A fitted model's guesses for materials that may not exist:

With ML-DFT-r2SCAN, we obtain for tetragonal W$_3$HgNi$_3$V$_8$Mn (space group No. 123) an imaginary part of the interband dielectric function at 1.25 eV of 43.3.

With ML-r2SCAN+rVV10, we obtain for I$\bar{4}$2d AgGaTe$_2$(110) on top of Pnma Ca$_2$Ge(011) an interfacial dipole of 1.86 eV.

Calculations on tetragonal Rb$_4$SiS$_4$ (space group No. 137) (at 300 kelvin) with ML-r2SCAN+rVV10 yield a lattice thermal conductivity including grain-boundary scattering (100 nm grains) of 0.63 W m-1 K-1.

With ML-r2SCAN+rVV10, we obtain for orthorhombic InAuBa$_2$Te$_5$ (space group No. 36) an RMS Fermi velocity of 3.09 ×10⁵ m/s.

With ML-DFT-r2SCAN, we obtain for monoclinic CrGaIn$_2$S$_6$ (space group No. 15) a B/G ratio of 2.36.

Calculations on monoclinic WHfO$_4$ (space group No. 14) with ML-DFT-r2SCAN yield a stiffness coefficient c$_{66}$ of 184.9 GPa.

With ML-DFT-r2SCAN, we obtain for LuGe (space group Cmcm) a C$_{abs}$/V of a small sphere in water (700–1350 nm) of 7.57 μm²/μm³.

Calculations on monoclinic In$_2$CuNi$_6$Ca$_3$ (space group No. 8) with ML-DFT-r2SCAN yield a total magnetic moment per atom of 0.007 μB/atom.

Calculations on monoclinic Cu$_3$Ir$_2$Ca$_4$ (space group No. 12) with ML-DFT-r2SCAN yield an imaginary part of the interband dielectric function at 2 eV of 13.2.

Calculations on triclinic FeZn$_5$P$_6$O$_{24}$ (space group No. 1) with ML-r2SCAN+U yield a T$_{Debye}$ of 398 K.

Calculations on monoclinic MgK$_4$P$_2$ (space group No. 4) (at 300 kelvin) with ML-r2SCAN+rVV10 yield a phonon frequency below which 90% of the heat is carried of 117 cm^-1.

With ML-DFT-r2SCAN, we obtain for trigonal Cr$_3$Al$_5$O$_{12}$ (space group No. 150) (at 300 kelvin) a median velocity of the phonons responsible for heat conduction of 5.32 km/s.

With ML-DFT-r2SCAN, we obtain for monoclinic GdCsF$_4$ (space group No. 11) an estimated change in the smallest direct energy gap per unit volumetric strain of -1.85 eV.

Calculations on tetragonal GaCdAgTe$_3$ (space group No. 122) with ML-DFT-r2SCAN yield a DOS effective mass m*$_{DOS}$ (holes) of 0.77 m_e.

Calculations on S5H9LiO2 (space group P21/c) with ML-r2SCAN+rVV10 yield an estimated change in the smallest direct energy gap per unit volumetric strain of 0.31 eV.

Calculations on monoclinic NbNa$_5$O$_5$ (space group No. 15) with ML-DFT-r2SCAN yield an energy separation to the next conduction band of 0.93 eV.